Machine-learning estimates, not calculations

{"formula": "bulk 2H-WS2", "case": "first-neighbour pair formed by substitutional Se on the S site and a single W vacancy", "xc": "ML-estimated HSE06", "remark": "shallow levels aren't counted", "0/-1 charge-state transition energy above the VBM [eV]": 0.26}
{"formula": "w-AlN", "case": "Lu on Al's site next to Mg on Al's site", "xc": "ML-HSE06", "association energy for Lu_Al(0) + Mg_Al(0) → Lu_Al–Mg_Al(0) [eV]": 0.14}